Calculated results with some random noise added

| Crystal | Space group | System | Functional | Remark | Result |
|---|---|---|---|---|---|
| alpha-quartz SiO2 | P3221 | Sn on Si's site next to interstitial Cu | approximate DFT-HSE06 | - | binding energy E<sub>b</sub> (energy cost of separating the pair) for (Sn<sub>Si</sub>–Cu<sub>i</sub>)<sup>+1</sup> from Sn<sub>Si</sub><sup>0</sup> + Cu<sub>i</sub><sup>+1</sup> 0.27 eV |
| monoclinic hafnium oxide | P2<sub>1</sub>/c | Si<sub>Hf</sub>-Mg<sub>Hf</sub> pair | approximate DFT-HSE06 | some electrons of Mg_Hf–Si_Hf(-3) may be the host's own | binding energy E<sub>b</sub> (energy cost of separating the pair) for (Mg<sub>Hf</sub>–Si<sub>Hf</sub>)<sup>-3</sup> from Mg<sub>Hf</sub><sup>-2</sup> + Si<sub>Hf</sub><sup>-1</sup> 0.22 eV |
| cubic yttrium oxide | Ia-3 | O<sub>i</sub>-O<sub>i</sub> pair | approximate DFT-HSE06 | - | binding energy E<sub>b</sub> (energy cost of separating the pair) for neutral defects -0.16 eV |
| magnesium oxide | - | V<sub>O</sub>-V<sub>O</sub> pair | approximate DFT-HSE06 | - | binding energy E<sub>b</sub> (energy cost of separating the pair) for (V<sub>O</sub>–V<sub>O</sub>)<sup>+1</sup> from V<sub>O</sub><sup>0</sup> + V<sub>O</sub><sup>+1</sup> 0.49 eV |
| silicon | - | C<sub>Si</sub>-Au<sub>Si</sub> pair | approximate DFT-HSE06 | - | binding energy E<sub>b</sub> (energy cost of separating the pair) for (Au<sub>Si</sub>–C<sub>Si</sub>)<sup>0</sup> from Au<sub>Si</sub><sup>0</sup> + C<sub>Si</sub><sup>0</sup> 0.38 eV |
| beta-gallium oxide | C2/m | In<sub>Ga</sub>-Ge<sub>Ga</sub> pair | approximate DFT-HSE06 | - | binding energy E<sub>b</sub> (energy cost of separating the pair) for Fermi level at the host's own trapped hole's level -0.18 eV |
| 4H-silicon carbide | - | N<sub>C</sub>-Cl<sub>C</sub> pair | approximate DFT-HSE06 | - | binding energy E<sub>b</sub> (energy cost of separating the pair) for neutral defects 0.46 eV |
| wurtzite AlN | P63mc | Ga on Al's site next to interstitial N | approximate DFT-HSE06 | - | binding energy E<sub>b</sub> (energy cost of separating the pair) for (Ga<sub>Al</sub>–N<sub>i</sub>)<sup>-1</sup> from Ga<sub>Al</sub><sup>0</sup> + N<sub>i</sub><sup>-1</sup> -0.11 eV |
| bixbyite indium oxide | - | Ti<sub>In</sub>-C<sub>O</sub> pair | approximate DFT-HSE06 | C_O–Ti_In(+7) has rearranged away from the named sites; the host may rearrange around C_O–Ti_In(+7); C_O–Ti_In(+7) may not be converged; C_O(+6) may not be converged | binding energy E<sub>b</sub> (energy cost of separating the pair) for (C<sub>O</sub>–Ti<sub>In</sub>)<sup>+7</sup> from C<sub>O</sub><sup>+6</sup> + Ti<sub>In</sub><sup>+1</sup> -1.09 eV |
| gallium arsenide | - | H<sub>i</sub>-V<sub>Ga</sub> pair | approximate DFT-HSE06 | v_Ga–H_i can rearrange into a lower defect; v_Ga can rearrange into a lower defect | binding energy E<sub>b</sub> (energy cost of separating the pair) for (V<sub>Ga</sub>–H<sub>i</sub>)<sup>0</sup> from V<sub>Ga</sub><sup>-1</sup> + H<sub>i</sub><sup>+1</sup> 1.46 eV |
| BN | F-43m | vacancy of B next to a vacancy of N | approximate DFT-HSE06 | v_N can rearrange into a lower defect | binding energy E<sub>b</sub> (energy cost of separating the pair) for Fermi energy at mid-gap 3.54 eV |
| α-alumina | - | La<sub>Al</sub>-C<sub>O</sub> pair | approximate DFT-HSE06 | C_O–La_Al(+4) may not be converged; the host may rearrange around C_O–La_Al(+4); C_O(+4) may not be converged | binding energy E<sub>b</sub> (energy cost of separating the pair) for (C<sub>O</sub>–La<sub>Al</sub>)<sup>+4</sup> from C<sub>O</sub><sup>+4</sup> + La<sub>Al</sub><sup>0</sup> 2.1 eV |
| gallium nitride | - | Sn<sub>Ga</sub>-In<sub>Ga</sub> pair | approximate DFT-HSE06 | - | binding energy E<sub>b</sub> (energy cost of separating the pair) for neutral defects 0.02 eV |
| zinc-blende Si<sub>0.5</sub>Ge<sub>0.5</sub> | - | F<sub>i</sub>-P<sub>Si</sub> pair, an ordered alloy | approximate DFT-HSE06 | P_Si–F_i(+2) can rearrange into a lower defect; P_Si(+1) can rearrange into a lower defect; F_i(+1) can rearrange into a lower defect; F_i can rearrange into a lower defect | binding energy E<sub>b</sub> (energy cost of separating the pair) for (P<sub>Si</sub>–F<sub>i</sub>)<sup>+2</sup> from P<sub>Si</sub><sup>+1</sup> + F<sub>i</sub><sup>+1</sup> 0 eV |
| diamond-cubic Ge | Fd-3m | Bi on Ge's site next to interstitial F | approximate DFT-HSE06 | - | binding energy E<sub>b</sub> (energy cost of separating the pair) for (Bi<sub>Ge</sub>–F<sub>i</sub>)<sup>0</sup> from Bi<sub>Ge</sub><sup>+1</sup> + F<sub>i</sub><sup>-1</sup> 0.04 eV |
| cubic boron arsenide | - | V<sub>B</sub>-V<sub>As</sub> pair | approximate DFT-HSE06 | v_As–v_B can rearrange into a lower defect; v_As(0) can rearrange into a lower defect | binding energy E<sub>b</sub> (energy cost of separating the pair) for neutral defects 2.33 eV |
| ordered Hf<sub>0.5</sub>Zr<sub>0.5</sub>O<sub>2</sub> | Pc | Ta<sub>Hf</sub>-Sc<sub>Hf</sub> pair, an ordered alloy | approximate DFT-HSE06 | - | binding energy E<sub>b</sub> (energy cost of separating the pair) for neutral defects 4.35 eV |
| gallium phosphide | - | O<sub>P</sub>-Cd<sub>Ga</sub> pair | approximate DFT-HSE06 | - | binding energy E<sub>b</sub> (energy cost of separating the pair) for (Cd<sub>Ga</sub>–O<sub>P</sub>)<sup>-2</sup> from Cd<sub>Ga</sub><sup>-1</sup> + O<sub>P</sub><sup>-1</sup> 0.41 eV |
| monoclinic zirconia | P2<sub>1</sub>/c | Cl<sub>O</sub>-C<sub>O</sub> pair | approximate DFT-HSE06 | the host may rearrange around C_O–Cl_O(+7); C_O–Cl_O(+7) may not be converged; C_O(+6) may not be converged; a level of C_O–Cl_O may be missing | binding energy E<sub>b</sub> (energy cost of separating the pair) for (C<sub>O</sub>–Cl<sub>O</sub>)<sup>+7</sup> from C<sub>O</sub><sup>+6</sup> + Cl<sub>O</sub><sup>+1</sup> -0.02 eV |
| Si2N2O | Cmc21 | O on N's site next to a vacancy of N | approximate DFT-HSE06 | v_N can rearrange into a lower defect | binding energy E<sub>b</sub> (energy cost of separating the pair) for (O<sub>N</sub>–V<sub>N</sub>)<sup>0</sup> from O<sub>N</sub><sup>+1</sup> + V<sub>N</sub><sup>-1</sup> 2.37 eV |
| rhombohedral perovskite lanthanum aluminate | - | N<sub>O</sub>-Hf<sub>Al</sub> pair | approximate DFT-HSE06 | - | binding energy E<sub>b</sub> (energy cost of separating the pair) for (Hf<sub>Al</sub>–N<sub>O</sub>)<sup>+2</sup> from Hf<sub>Al</sub><sup>+1</sup> + N<sub>O</sub><sup>+1</sup> -0.22 eV |
| zirconium silicate | I4<sub>1</sub>/amd | Y<sub>Zr</sub>-Y<sub>Zr</sub> pair | approximate DFT-HSE06 | - | binding energy E<sub>b</sub> (energy cost of separating the pair) for (Y<sub>Zr</sub>–Y<sub>Zr</sub>)<sup>-1</sup> from Y<sub>Zr</sub><sup>-1</sup> + Y<sub>Zr</sub><sup>0</sup> -0.07 eV |
| wurtzite beryllium oxide | P6<sub>3</sub>mc | F<sub>O</sub>-F<sub>O</sub> pair | approximate DFT-HSE06 | - | binding energy E<sub>b</sub> (energy cost of separating the pair) for (F<sub>O</sub>–F<sub>O</sub>)<sup>0</sup> from F<sub>O</sub><sup>-1</sup> + F<sub>O</sub><sup>+1</sup> 1.86 eV |